* Nb6AlAs [Pm-3], (100) surface: ML-DFT (PBEsol) work function 4.01 eV
* orthorhombic CaIn₂S₄ [Cccm, no. 66], antisite In on the S sublattice: ML-DD-RSH-CAM (remark: further charges may be stable) charge-state transition level (0/+) referenced to the VBM 2.65 eV
* CaSc2(SeO3)4 [P-1], Ca migration by the vacancy mechanism, charge: 2, path: the easiest: ML-HSE06 on a learned potential's paths Em 1.20 eV
* triclinic MnFe₄Mo₂WO₁₆ [P1̄, no. 2]: ML-r²SCAN+U formation energy from the elements -1.88 eV per atom
* tetragonal RaCeS₂ [P4/nmm, no. 129]: ML-hybrid DFT (HSE06) predicted bandgap energy 0.00 eV
* trigonal CaGaIO₆ [P3̄1c, no. 163], T = 300 K: ML-DFT (r2SCAN) κL (isotopically pure) 9.0 W/m·K
* InP/In₀.₃₇₅Al₀.₆₂₅As₀.₃₇₅Sb₀.₆₂₅ heterostructure, pseudomorphic on GaSb(001): ML-HSE06 + spin-orbit coupling (remark: this method failed a lab check) Ev(InP) - Ev(In₀.₃₇₅Al₀.₆₂₅As₀.₃₇₅Sb₀.₆₂₅) -0.43 eV
* Ce2ZrSe5 [C2]: ML-DFT (r2SCAN) (remark: without LO-TO splitting) highest phonon wavenumber at q = 0 (without LO–TO splitting) 233 cm^-1